{"formula": "tetragonal In4Mg3Lu4CaGe4", "sg": "P4/mmm", "xc": "ML-r2SCAN", "Ranganathan–Ostoja-Starzewski anisotropy index": 0.184}